Rough figures, taken from calculations and perturbed at random

| Compound | Space group | System | Functional | Remark | Result |
|---|---|---|---|---|---|
| monoclinic HfO2 | P21/c | S on O's site next to interstitial H | approximate HSE06 | S_O–H_i(+7) is lower with its parts further apart; S_O–H_i(+7) may not be converged; the host may rearrange around S_O(+6); S_O(+6) may not be converged; a level of S_O–H_i may be missing | binding energy for S_O(+6) + H_i(+1) → S_O–H_i(+7) -0.97 eV |
| quartz (SiO2) | P3221 | Mg on Si's site next to interstitial Li | approximate HSE06 | the host may rearrange around Mg_Si(0) | neutral binding energy 7.02 eV |
| wurtzite GaN | - | substitutional Cd on the Ga site next to the Sc_Ga substitutional defect | approximate HSE06 | - | binding energy, neutral complex from neutral partners -0.06 eV |
| Hf0.5Zr0.5O2 in hafnia's polar orthorhombic form, with Hf and Zr in alternate (001) planes | - | Sc_Hf-Y_Zr pair | approximate HSE06 | the host may rearrange around Sc_Hf–Y_Zr(+1); the host may rearrange around Sc_Hf(+1) | binding energy (attraction positive) for Sc_Hf(+1) + Y_Zr(0) → Sc_Hf–Y_Zr(+1) 0.69 eV |
| silicon | - | nearest-neighbor pair of a vacant silicon site and aluminum substituting for silicon | approximate HSE06 | - | energy gain upon Al_Si(-1) + v_Si(+2) → Al_Si–v_Si(+1) 1.86 eV |
| wurtzite AlN | - | N interstitial paired with Ga occupying one Al site at nearest-neighbour distance | approximate HSE06 | - | binding energy when E_F lies at the valence band's top 0.26 eV |
| β-Si3N4 | - | first-neighbour pair formed by C at a site normally held by N and O substituting for N | approximate HSE06 | - | stabilization energy of the pair in C_N(+1) + O_N(+1) → C_N–O_N(+2) -0.28 eV |
| zinc-blende ZnTe | - | complex of a vacancy on the Zn site and a vacant Zn site | approximate HSE06 | the host may rearrange around v_Zn–v_Zn(0); v_Zn–v_Zn can rearrange into a lower defect | binding energy of the pair in charge state 0 1.21 eV |
| wurtzite ZnO | P63mc | nearest-neighbour configuration of a single Zn vacancy and Al on the Zn sublattice | approximate HSE06 | - | stabilization energy of the pair in Al_Zn(+1) + v_Zn(-2) → Al_Zn–v_Zn(-1) 1.28 eV |
| C | Fd-3m | complex of As substituting for C and a C atom at an interstitial site | approximate HSE06 | - | binding energy (positive if they attract) (between neutral defects) 5.44 eV |
| 4H-SiC | - | N_C substitution beside Cl at a C site | approximate HSE06 | - | binding energy (positive if they attract) (between neutral defects) 0.77 eV |
| hexagonal La2O3 | P-3m1 | Ge_La-Y_La complex | approximate HSE06 | the host may rearrange around Ge_La–Y_La(-3) | association energy for Ge_La(-3) + Y_La(0) → Ge_La–Y_La(-3) 0.36 eV |